A fitted model's guesses

Compound  Symmetry  Case  Functional  Remark  Result
ScRhGe  Pnma  -  ML-r2SCAN  -  resistivity ρ at 300 K 53 μΩ-cm
CoGe2S4  C2  -  ML-r2SCAN  -  effective hole mass 1.63 m_e
VPtNi6  P4/mmm  -  ML-r2SCAN  -  plasma frequency 3.52 eV
(1 0 3)-oriented CaMg2Sb2 surface  I4/mmm  from the bulk band edges  ML-r2SCAN+rVV10  -  E_vac − E_VBM 3.96 eV
(Ga2O3)0.317(ZnO)0.561(Y2O3)0.122 glass  -  -  ML-r2SCAN+rVV10  a learned potential made the glass  density ρ 5.30 g/cc
Cr3WO6  R-3  -  ML-r2SCAN+rVV10  -  bulk elastic modulus 216 GPa
TlCdGaF6  Imma  -  ML-r2SCAN  -  effective mass of electrons 1.04 m_e
Y32As33S35 glass  -  -  ML-r2SCAN  a learned potential made the glass  static relative permittivity ε_r 18.9
Mg0.51Si0.49O1.084N0.271 glass  -  -  ML-r2SCAN  a learned potential made the glass  E_form -2.52 eV atom⁻¹
Sc5Ti3Mo2B14N3  P3m1  -  ML-r2SCAN  -  formation enthalpy -1.17 eV atom⁻¹
Ti4PtSi3  Pmm2  -  ML-r2SCAN  -  plasma energy ħω_p (r2SCAN) 2.87 eV
Hf6Zn6O  Fd-3m  (310) surface  ML-RPBE  -  RPBE adsorption energy of O -3.27 eV